| Formula | Method | Remark | Electron barrier [eV] |
|---|---|---|---|
| Nb3Ir/germanium(100) Schottky junction | ML-r2SCAN with HSE06 band edges | this method failed a lab check | 0.5 |
| TiTe on AlN(0001) | ML-r2SCAN with HSE06 band edges | this method failed a lab check | 1.5 |
| HfPt3/CdZnTe2(001) Schottky junction | ML-r2SCAN with HSE06 band edges | this method failed a lab check | 0.8 |
| Au3Cu/4H-SiC(000-1) Schottky junction | ML-r2SCAN with HSE06 band edges | this method failed a lab check | 1.3 |
| tantalum disilicide/zinc oxide (0001) Schottky junction | ML-r2SCAN with HSE06 band edges | this method failed a lab check | -0.7 |
| IrSn/Ga2AsSb(001) Schottky junction | ML-r2SCAN with HSE06 band edges | this method failed a lab check | 0.2 |
| RhPb/germanium(111) Schottky junction | ML-r2SCAN with HSE06 band edges | this method failed a lab check | 0.7 |
| Pt5Ga3 on Si(111) | ML-r2SCAN with HSE06 band edges | this method failed a lab check | 0.7 |